Compound & Symmetry & Case & Method & Result \\
\hline
SrZrPt & P4/nmm & - & ML-r²SCAN & ρλ along the worst axis 46 ×10⁻¹⁶ Ω m² \\
LiRuO$_2$(PO$_4$) & P$\bar{1}$ & - & ML-r2SCAN shifted to the HSE06 gap & optical absorption edge at 10 μm⁻¹ (direct transitions only) 2.2 eV \\
FeSO & P2$_1$/c & - & ML-r²SCAN & κ$_L$,min 1.4 W m⁻¹ K⁻¹ \\
SrPbLaFeO$_6$ & P2$_1$ & - & ML-r2SCAN+U & maximum local moment m$_{max}$ 4 μB \\
Ti$_4$NbIr$_5$ & P4/mmm & - & ML-r²SCAN & absorption cross section per particle volume (C$_{abs}$/V) for a small sphere immersed in water, 700 to 1350 nm 5.1 μm²/μm³ \\
ThAu$_2$Ge$_2$ & I4/mmm & - & ML-r²SCAN & cohesive energy with SOC 4.6 eV/atom \\
Rh$_{11}$Au$_7$Yb$_2$ & C2/m & - & ML-r²SCAN & V/N 16 A^3/atom \\
Y$_{12}$Te$_7$Pt$_2$Se$_2$S$_{10}$ & C2/m & - & ML-r2SCAN+rVV10 & electronic density of states at the Fermi level N(E$_F$) 0.19 per eV per atom \\
BaAgScS$_3$ & P2$_1$/m & - & ML-r²SCAN & D$_{calc}$ 4.5 g cm⁻³ \\
CaOZn$_3$ & P4/nmm & - & ML-r²SCAN & luminous transmittance T$_{lum}$ for a 10 nm thin film 34 % \\
CsZr$_6$NI$_{14}$ & Cmce & - & ML-r2SCAN+rVV10 & bandgap calculated with spin–orbit coupling (SOC) 0.3 eV \\
Ba$_4$CdS$_5$ (001) surface & I$\bar{4}$m2 & from the bulk band edges & ML-r²SCAN & electron affinity (EA) 2.4 eV \\